Calculated results with some random noise added

Task: estimate the approximate HSE result for the phosphorus-vacancy pair (P(Ge)–V(Si)) in zinc-blende SiGe in F4̄3m (ordered alloy) (remark: at or just beyond a band edge in HSE06).
Answer: (-2/-3) CTL above the VBM 1.44 eV

Task: estimate the approximate HSE result for the arsenic-arsenic pair (As(Si)–As(Si)) in 4H-silicon carbide in P6₃mc (remark: a level of As_Si–As_Si(0) may be missing).
Answer: (+2/0) CTL below the CBM 0.45 eV

Q: What does approximate HSE give for Al on Si's site next to interstitial C in diamond cubic Si in Fd-3m (remark: Al_Si–C_i(+1) can rearrange into a lower defect; Al_Si–C_i can rearrange into a lower defect)?
A: The (+1/0) CTL above the VBM is 0.56 eV.

Q: What does approximate HSE give for Be migration by the interstitial mechanism in Ga2O3 in C2/m (β-phase, charge +2)?
A: The migration barrier along [0 1 0] is 1.08 eV.

Task: estimate the approximate HSE result for the scandium-vacancy pair (Sc(Ga)–V(Ga)) in wurtzite gallium nitride in P6₃mc (remark: Sc_Ga–v_Ga can rearrange into a lower defect).
Answer: binding energy of the complex ((Sc(Ga)–V(Ga))⁻¹ from Sc(Ga)⁰ + V(Ga)⁻¹, energy cost of separating the pair) 0.26 eV

Q: What does approximate HSE give for the sulfur-zirconium pair (S(O)–Zr(Hf)) in monoclinic hafnium oxide in P2₁/c?
A: The (0/-1) CTL above the VBM is 4.73 eV.

Q: What does approximate HSE give for an oxygen–yttrium divacancy (V(O)–V(Y)) in cubic yttrium oxide (remark: the host may rearrange around v_O–v_Y(+2))?
A: The (+2/-1) CTL above the VBM is 1.75 eV.

Q: What does approximate HSE give for C on O's site next to Ge on Zr's site in monoclinic ZrO2 in P21/c?
A: The binding energy of the complex ((C(O)–Ge(Zr))⁻² from C(O)⁻² + Ge(Zr)⁰, energy cost of separating the pair) is 1.62 eV.

Task: estimate the approximate HSE result for the lanthanum-oxygen pair (La(Al)–Oᵢ) in alpha-alumina.
Answer: (+1/0) CTL below the CBM 6.78 eV

Task: estimate the approximate r²SCAN result for Ga migration by the interstitial mechanism in In2O3 in Ia-3 (bixbyite, charge +3).
Answer: barrier to long-range migration in three dimensions 0.55 eV

Q: What does approximate HSE give for C on S's site next to Ta on Mo's site in 2H-MoS2 in P63/mmc?
A: The binding energy of the complex (p-type limit, EF = Ev, energy cost of separating the pair) is -0.16 eV.